cubic RhFe<sub>3</sub>N(1 1 1) surface in Pm-3m
functional: ML-r²SCAN
work function: 5.14 eV

triclinic Ag<sub>2</sub>Ta<sub>2</sub>As<sub>6</sub>O<sub>21</sub> in P1
functional: ML-r²SCAN
electron effective mass: 0.86 electron masses

amorphous Se<sub>0.69</sub>Si<sub>0.17</sub>Sb<sub>0.14</sub>
functional: an ML model of a learned potential
density: 4.01 g/cm³

tetragonal Au<sub>4</sub>Pt<sub>2</sub>In<sub>12</sub>Y<sub>13</sub>Ba<sub>9</sub> in P4/mmm
functional: ML-r²SCAN
plasma frequency: 2.01 eV

monoclinic Ga<sub>8</sub>Te<sub>4</sub>S<sub>7</sub>O in C2/m
functional: ML-r2SCAN and r2SCAN+rVV10
static dielectric constant: 10.0

LaY<sub>0.75</sub>Ga<sub>0.25</sub>O<sub>3</sub>/PbGe<sub>0.75</sub>Ti<sub>0.25</sub>O<sub>3</sub> heterostructure on a (001) PrScO<sub>3</sub> substrate
functional: an ML model of a dielectric-dependent hybrid + SOC
remark: this method failed a lab check
electron barrier from the first layer into the second: -3.03 eV

Ba2ReO3N in I4mm, (110) surface
functional: ML-r²SCAN
work function: 2.77 eV

hexagonal Bi<sub>2</sub>PdTi<sub>6</sub>(11-21) surface in P-62m
functional: ML-r²SCAN
work function: 3.96 eV

orthorhombic Sn<sub>9</sub>Co<sub>3</sub>Nd<sub>2</sub> in Cmcm, neutral neodymium monovacancy (V<sub>Nd</sub>), at the Nd-rich extreme
functional: ML-r²SCAN
formation energy: 2.95 eV

triclinic Sn<sub>2</sub>Ti<sub>6</sub>Lu<sub>2</sub>O<sub>17</sub> in P-1
functional: ML-r²SCAN
electronic permittivity by r2SCAN: 5.26

Cd3Ni2Mn4O12 in C2/c
functional: ML-HSE
predicted band gap: 1.89 eV

a-ZrO<sub>2</sub> with a Hf<sub>3</sub>Au metal gate
functional: ML-r²SCAN
remark: a learned potential made the glass; this method failed a lab check
effective work function: 3.71 eV

a-HfO<sub>2</sub> with an AlLa metal gate, with 4.5 interfacial O atoms per nm²
functional: ML-r²SCAN
remark: a learned potential made the glass
unrelaxed work of separation: 3.10 J/m²

ML arsenene contacted by Au(100)
functional: ML-r2SCAN+rVV10 with HSE06 band edges
remark: this method failed a lab check
electron barrier: 0.73 eV

amorphous Sc<sub>0.7</sub>Ta<sub>0.22</sub>La<sub>0.08</sub>O<sub>1.72</sub>
functional: ML-HSE
remark: a learned potential made the glass
predicted gap with tail states: 4.98 eV

tetragonal Cr<sub>2</sub>Ti<sub>6</sub>C<sub>2</sub>N<sub>3</sub>(2 1 1) surface in I4/mcm
functional: ML-RPBE
adsorption energy of CO by RPBE: -2.40 eV

SrCaSn2O6 in R-3
functional: ML-r²SCAN
electronic permittivity by r2SCAN: 3.41

orthorhombic Ru<sub>2</sub>TaP(1 3 0) surface in Cmcm
functional: ML-r²SCAN
work function: 4.56 eV

Er on 4H-SiC(000-1)
functional: ML-r2SCAN with HSE06 band edges
remark: this method failed a lab check; 4f levels left out
electron barrier: 2.17 eV

Td-WTe<sub>2</sub>(001)/rhombohedral Sb<sub>2</sub>TeSe<sub>2</sub>(0001) stack
functional: ML-r2SCAN+rVV10
remark: this method failed a lab check
work of separation: 0.28 J/m²

a-SiO<sub>2</sub>/a-HfO<sub>2</sub> heterostructure with a ternary oxide interlayer of 50 cation% Mo and 50 cation% Yb
functional: ML-r²SCAN
remark: a learned potential made the glass; this method failed a lab check; the HfO2 is largely crystalline
threshold shift: -0.122 V

Ti3Tc2In in P4/mmm, (102) surface
functional: ML-r²SCAN
work function: 4.33 eV

I4/mmm Pt2Si(101) on Pmc21 AlGaN2(100) [wurtzite (11-20)]
functional: ML-r2SCAN+rVV10 with HSE06 band edges
remark: this method failed a lab check
electron barrier: 2.28 eV

orthorhombic PdSi<sub>2</sub>P<sub>3</sub> in Imm2
functional: ML-r²SCAN
remark: without LO-TO splitting
highest zone-center phonon: 526 cm⁻¹